Machine-learning estimates, not calculations

Q: What does ML-predicted r2SCAN+rVV10 give for P-31c Ti6O(0001) on I4/mcm Nb5Ge3(110)?
A: The work of separation is 4.4 J/m².

Task: estimate the ML-predicted r2SCAN+rVV10 result for a Ba3Nb2O8(0001)/KMnF3(111) stack.
Answer: work of separation 0.7 J/m²

Task: estimate the ML-predicted r2SCAN+rVV10 result for an YGa2(0001)/Ag(100) stack.
Answer: work of separation 2.2 J/m²

Q: What does ML-predicted r2SCAN+rVV10 give for a MgSiN2(010)/Ta2O5(100) stack?
A: The work of separation is 2.8 J/m².

Task: estimate the ML-predicted r2SCAN+rVV10 result for an orthorhombic SrZrO3(001)/XeF4(10-2) stack.
Answer: work of separation 2.8 J/m²

Q: What does ML-predicted r2SCAN+rVV10 give for a tetragonal MoO2(101)/Sr2Ru3O10(100) stack?
A: The work of separation is 1.7 J/m².

Q: What does ML-predicted r2SCAN+rVV10 give for a V3Ge(110)/Ti2Se(110) stack?
A: The work of separation is 4 J/m².

Task: estimate the ML-predicted r2SCAN+rVV10 result for C2/m TiO(201) on R-3m KYS2(10-14) (remark: this method failed a lab check: work of separation).
Answer: work of separation 1.2 J/m²

Task: estimate the ML-predicted r2SCAN+rVV10 result for Pm-3m ScF3(100) on Fm-3m KF(100).
Answer: work of separation 0.5 J/m²

Task: estimate the ML-predicted r2SCAN+rVV10 result for a Lu(0001)/ferroelectric orthorhombic HfO2(100) stack (remark: this method failed a lab check: work of separation).
Answer: work of separation 2.3 J/m²

Q: What does ML-predicted r2SCAN+rVV10 give for a Pb(100)/Na3P(0001) stack (remark: this method failed a lab check: work of separation)?
A: The work of separation is 0.6 J/m².

Q: What does ML-predicted r2SCAN+rVV10 give for a ZrSe3(001)/MgTiO3(01-12) stack?
A: The work of separation is 0.4 J/m².

Task: estimate the ML-predicted r2SCAN+rVV10 result for Cmc21 Rb2S3(010) on P-4m2 Si3Ge(110) [diamond structure (100)].
Answer: work of separation 1.4 J/m²

Q: What does ML-predicted r2SCAN+rVV10 give for W(110) on Ti-ended Ti3SiC2(0001) (312 MAX structure) (remark: this method has passed no lab check, and failed one on pairs that react)?
A: The work of separation is 5.2 J/m².

Q: What does ML-predicted r2SCAN+rVV10 give for a Rh2O3(100)/SrMoO4(001) stack?
A: The work of separation is 1.9 J/m².

Task: estimate the ML-predicted r2SCAN+rVV10 result for a Ni(111)/Ag5SbS4(110) stack (remark: this method failed a lab check: work of separation).
Answer: work of separation 2.1 J/m²